Surrogate-model predictions

ML-r2SCAN+rVV10 run on cubic YP(100) with a trigonal Ta2C(10-10) overlayer finished: work of separation = 2.87 J/m^2